Rough figures, taken from calculations and perturbed at random

Hf0.5Zr0.5O2 in hafnia's polar orthorhombic form, with Hf and Zr in alternate (001) planes, complex of a W_Hf substitution and a V_Hf vacancy; approximate HSE06 (remark: W_Hf–v_Hf(-5) may not be converged; W_Hf–v_Hf can rearrange into a lower defect; v_Hf can rearrange into a lower defect; a level of W_Hf–v_Hf may be missing); energy lowering upon pairing, W_Hf(-1) + v_Hf(-4) → W_Hf–v_Hf(-5) -0.72 eV
α-quartz SiO2 (P3221), Zr on Si's site next to interstitial Na; approximate HSE06 (remark: the host may rearrange around Zr_Si–Na_i(-1)); +1/-1 thermodynamic level below the CBM 1.75 eV
θ-Al2O3, N on O's site next to a vacancy of Al; approximate HSE06 (remark: N_O–v_Al(+4) may not be converged; N_O–v_Al can rearrange into a lower defect; the host may rearrange around v_Al(+1)); fixed-charge binding energy (q = +4) 6.31 eV
wurtzite AlN, vacancy of Al next to a vacancy of N; approximate HSE06 (remark: v_Al can rearrange into a lower defect); binding energy for v_Al(-2) + v_N(+1) → v_Al–v_N(-1) 3.24 eV
silicon, S on Si's site next to interstitial F; approximate HSE06; binding energy (positive if they attract) (S_Si(0) + F_i(+1) → S_Si–F_i(+1)) 2.02 eV
Sc2O3 (Ia-3), C on interstitial sites in charge state +4, bixbyite; approximate r2SCAN; migration barrier (in all three dimensions) 1.96 eV
cubic Y2O3 (Ia-3), vacant O site immediately neighbouring a single F atom replacing O; approximate HSE06; thermodynamic charge transition level (+2/+1) from the valence band 4.07 eV
wurtzite ZnO, 1NN complex of substitutional Cu on the Zn site with the Ga-on-Zn substitution; approximate HSE06; binding energy (Fermi level at the valence band's top) 0.28 eV